All results below come from a machine-learned surrogate that estimates what the named method would give; none is a calculation or measurement. Some random noise has been added.

We consider silver at an interstitial site paired with vanadium at an interstitial site in germanium (Ge), for which the ML-predicted hybrid DFT (HSE06) association energy for neutral pair from neutral constituents (energy released on pairing) is 0.7 eV.
For interstitial Co next to interstitial F in zinc-blende SiGe (F-43m, an ordered alloy), the complex binding energy (neutral pair from neutral constituents, energy released on pairing) expected from ML-predicted hybrid DFT (HSE06) is 0.82 eV.
The stepwise interstitial binding energy obtained with ML-predicted hybrid DFT (HSE06) for the defect in diamond-cubic Ge (Fd-3m) made by adding one Mo atom in an interstitial position to a vacancy whose nearest neighbours include three P (remark: all defects neutral) is 3.79 eV.
The ML-predicted hybrid DFT (HSE06) value of the complex binding energy (neutral defects, > 0 is attractive) for O on Si's site next to interstitial Pd in diamond cubic Si (Fd-3m) is 1.63 eV.
ML-predicted hybrid DFT (HSE06) predicts the pair binding energy (> 0 is attractive) for neutral defects for an Au–Na defect pair (Au_i–Na_Ge) in zinc blende Si0.5Ge0.5 (atomically ordered alloy) to be 3.7 eV.
Using ML-predicted hybrid DFT (HSE06), we find that the binding energy (positive if they attract) (between neutral defects) for the Zr–vacancy pair in α-germanium is about 2.4 eV.
For a single Zn2Te2V defect in Si, the cluster binding energy (isolated neutral vacancy and dopants minus the neutral cluster) at the ML-predicted hybrid DFT (HSE06) level of theory is 9.5 eV.
For the trapping energy (energy released when the neutral cluster binds one more neutral interstitial) of an interstitial Pd atom attached to a single CV defect in diamond-cubic germanium, ML-predicted hybrid DFT (HSE06) yields about 3.44 eV.
Q: What is the ML-predicted hybrid DFT (HSE06) pair binding energy (neutral pair from neutral constituents, positive = bound) for substitutional Zn next to the Al interstitial (Zn_Si–Alᵢ) in elemental silicon? A: 2.4 eV.
For the copper-sulfur pair (Cu$_{\mathrm{Ge}}$–S$_{\mathrm{i}}$) in zinc-blende Si$_{0.5}$Ge$_{0.5}$ (an ordered alloy), we find the ML-predicted hybrid DFT (HSE06) pair binding energy (neutral pair from neutral constituents, positive means attraction) to be about 1.27 eV.
The full dissociation energy (cost of separating the cluster into a vacancy and individual dopants, all neutral) for a vacant site bordered by one S and two Be in substitutional positions in diamond cubic elemental silicon (Fd3̄m, No. 227), according to ML-predicted hybrid DFT (HSE06), is 5.8 eV.
The value we adopt for the ML-predicted hybrid DFT (HSE06) vacancy-dopant cluster binding energy (amount by which the neutral cluster lies below all its isolated neutral parts) of a dopant-vacancy complex of composition InGa2V in Ge (germanium) is 2.3 eV.
Density functional theory with ML-predicted hybrid DFT (HSE06) puts the neutral-interstitial binding energy for the Cl_i defect bound to a vacant site bordered by three Ga in substitutional positions in diamond-cubic germanium (#227) at 4.3 eV.
